Machine-learning estimates, not calculations

A complex of germanium incorporated on the zinc sublattice and cadmium incorporated on the zinc sublattice in zinc-blende ZnS in F-43m was studied in ML-predicted HSE06, where its E_b (E_F = E_v + E_g/2, energy released on pairing) equals 0.17 eV. Ge on Zr's site next to Ti on Hf's site in HfZrO4 in Pc (an ordered alloy) was studied in estimated HSE06, where its E_b ((Ge_Zr-Ti_Hf)′′′ from Ge_Zr′′ + Ti_Hf′, energy released on pairing) equals -0.05 eV. Within ML-estimated HSE06, C on Ga's site next to interstitial Co in wurtzite GaN in P63mc is found to have an E_b (neutral pair from neutral constituents, energy released on pairing) of 1.58 eV. K on Al's site next to K on Al's site in θ-Al2O3 in C2/m was studied in surrogate HSE06, where its E_b ((K_Al-K_Al)′′ from K_Al′ + K_Al′, energy released on pairing) equals 1.14 eV. Cl on O's site next to interstitial Cl in Cu2O in Pn-3m was studied in estimated HSE06, where its E_b ((Cl_O-Clᵢ)′′ from Cl_O′ + Clᵢ′, energy released on pairing) equals -0.11 eV. A complex of a hafnium vacancy and yttrium incorporated on the hafnium sublattice in hafnon (hafnium(IV) silicate) was studied in ML-HSE06, where its E_b (neutral pair from neutral constituents, energy released on pairing) equals 1.05 eV. Y on Hf's site next to interstitial N in monoclinic HfO2 in P21/c was studied in ML-HSE06, where its E_b ((Y_Hf-Nᵢ)′′ from Y_Hf′ + Nᵢ′, energy released on pairing) equals -0.04 eV. Within surrogate HSE06, a complex of a copper interstitial defect and substitutional barium in diamond cubic elemental silicon in Fd-3m is found to have an E_b ((Ba_Si-Cuᵢ)•• from Ba_Si• + Cuᵢ•, energy released on pairing) of 0.49 eV. Within ML-predicted HSE06, Ga on Si's site next to Na on Si's site in 4H-SiC in P63mc is found to have an E_b (neutral pair from neutral constituents, energy released on pairing) of 0.6 eV. Within estimated HSE06, Sb on Zn's site next to Zr on In's site in InGaZnO4 in P2/m (an ordered alloy) is found to have an E_b ((Sb_Zn-Zr_In)•••• from Sb_Zn••• + Zr_In•, energy released on pairing) of -0.68 eV. A complex of silicon incorporated on the beryllium sublattice and gallium incorporated on the beryllium sublattice in wurtzite beryllium monoxide in P6₃mc was studied in ML-HSE06, where its E_b ((Ga_Be-Si_Be)• from Ga_Be• + Si_Be×, energy released on pairing) equals 0.64 eV. Within surrogate HSE06, a complex of a nickel interstitial defect and tin incorporated on the molybdenum sublattice in molybdenite (moly disulfide) in P6₃/mmc is found to have an E_b ((Sn_Mo-Niᵢ)× from Sn_Mo′ + Niᵢ•, energy released on pairing) of 0.8 eV.